Machine-learning estimates, not calculations

When interstitial gold diffusion in HfO2 (space group P21/c) (monoclinic, charge +1) is calculated with ML-estimated r2SCAN, the rate-limiting migration barrier is 2.39 eV.
When Mo migration by the interstitial mechanism in SiC (space group P63mc) (4H, charge +3) is calculated with estimated HSE06, the activation energy for migration is 2.66 eV.
We ran surrogate HSE06 on interstitial N and one Li atom in place of a host Ga atom on neighbouring sites in wurtzite GaN and found that its binding energy evaluated at mid-gap is 2.26 eV.
When the nearest-neighbour configuration of interstitial H and Zr substituting for Al in theta-Al2O3 is calculated with ML-estimated HSE06, the Fermi-level-dependent binding energy at mid-gap is -0.47 eV.